At the ML-r2SCAN level, Ba2Mg2In2Ge3 [P42/nmc] shows a C<sub>12</sub> of 26 GPa. According to ML-r2SCAN, Al1 Co1 F6 [P-1] has a C<sub>12</sub> of -2 GPa. According to ML-r2SCAN, Sr<sub>2</sub>BRuO<sub>6</sub> [P6<sub>3</sub>/mcm, no. 193] has a C<sub>12</sub> of 88 GPa. According to ML-r2SCAN, Ca<sub>2</sub>Sb<sub>2</sub>S<sub>6</sub> [P2<sub>1</sub>/c, no. 14] has a C<sub>12</sub> of 24 GPa. According to ML-r2SCAN, GaMnSi [Imma, no. 74] has a C<sub>12</sub> of 60 GPa. At the ML-r2SCAN level, AlRu<sub>5</sub>Mg<sub>2</sub>B<sub>2</sub> [P4/mbm, no. 127] shows a C<sub>12</sub> of 152 GPa. At the ML-r2SCAN level, RhY<sub>2</sub>Si<sub>3</sub> [P6/mmm, no. 191] shows a C<sub>12</sub> of 77 GPa. According to ML-r2SCAN, CuBaZn2Se4 [I-42m] has a C<sub>12</sub> of 46 GPa. According to ML-r2SCAN, RhZn<sub>2</sub>Nb<sub>3</sub> [Cmmm, no. 65] has a C<sub>12</sub> of 146 GPa. According to ML-r2SCAN, Ta<sub>3</sub>NaN<sub>5</sub> [Cmcm, no. 63] has a C<sub>12</sub> of 139 GPa. At the ML-r2SCAN level, Ti<sub>2</sub>V<sub>3</sub> [R-3m, no. 166] shows a C<sub>12</sub> of 89 GPa. At the ML-r2SCAN level, As<sub>2</sub>NbVS<sub>4</sub> [P-6m2, no. 187] shows a C<sub>12</sub> of 38 GPa.